Predictions of a model fitted to DFT for materials that may not exist (not first-principles results)

crystal & functional & remark & barrier height Φ$_{Bn}$ [eV] \\
\hline
Fm-3m Ag(100) on I41/amd In2S3(001) & ML-r2SCAN+rVV10 with HSE06 band edges & this method failed a lab check & -0.03 \\
TiN(100)/ZrS$_{2}$(0001) stack & ML-r2SCAN+rVV10 with HSE06 band edges & this method failed a lab check & 0.25 \\
LaTe(100)/Y$_{2}$O$_{3}$(110) stack & ML-r2SCAN+rVV10 with HSE06 band edges & this method failed a lab check & 1.01 \\
CuSe$_{2}$(010)/CaI$_{2}$(0001) stack & ML-r2SCAN+rVV10 with HSE06 band edges & this method failed a lab check & 2.53 \\
Cu(110)/SeO$_{2}$(100) stack & ML-r2SCAN+rVV10 with HSE06 band edges & this method failed a lab check & 1.55 \\
PtSi(011)/AgCuS(010) stack & ML-r2SCAN+rVV10 with HSE06 band edges & this method failed a lab check & 0.65 \\
HfN(100)/FeS$_{2}$(100) stack & ML-r2SCAN+rVV10 with HSE06 band edges & this method failed a lab check & 0.43 \\
VH$_{2}$(111)/CaSe(100) stack & ML-r2SCAN+rVV10 with HSE06 band edges & this method failed a lab check & 1.34 \\
Cu(111)/AgCoO$_{2}$(0001) stack & ML-r2SCAN+rVV10 with HSE06 band edges & this method failed a lab check & 1.65 \\
HfSiS(001)/PbZrO$_{3}$(001) stack & ML-r2SCAN+rVV10 with HSE06 band edges & this method failed a lab check & 2.03 \\
Pm-3n Nb3Sn(111) on P-3m1 HfSe2(0001) & ML-r2SCAN+rVV10 with HSE06 band edges & this method failed a lab check & 0.20 \\
Gd$_{2}$BiO$_{2}$(001)/Mg$_{2}$SiO$_{4}$(100) stack & ML-r2SCAN+rVV10 with HSE06 band edges & this method failed a lab check; 4f levels left out & 1.77 \\
Fm-3m NdSb(100) on P-3m1 BaMg2As2(0001) & ML-r2SCAN+rVV10 with HSE06 band edges & this method failed a lab check; 4f levels left out & 0.83 \\
Nb$_{5}$N$_{6}$(10$\bar{1}$2)/monoclinic BiVO$_{4}$(010) stack & ML-r2SCAN+rVV10 with HSE06 band edges & this method failed a lab check & 0.25 \\
HfH$_{2}$(101)/PtP$_{2}$(100) stack & ML-r2SCAN+rVV10 with HSE06 band edges & this method failed a lab check & 1.00 \\
In(101)/MgPSe$_{3}$(0001) stack & ML-r2SCAN+rVV10 with HSE06 band edges & this method failed a lab check & 0.61 \\